Surrogate-model predictions for real and hypothetical materials:

compound	space group	functional	remark	result
Ba4Ca2NdAgHf8O24	P1	ML-r2SCANh	4f levels left out	estimated E_gap 4.73 eV
La3CoSb	Pm-3m	ML-r2SCAN+rVV10	-	plasma energy 3.91 eV
amorphous BaO–SiO2–ZrO2 (41 mol% BaO, 31 mol% SiO2, 28 mol% ZrO2)	-	ML-r2SCAN+rVV10	a learned potential made the glass	formation energy per atom -3.35 eV atom⁻¹
Co2RhSe4	P-1	ML-HSE06	-	estimated E_gap 0.00 eV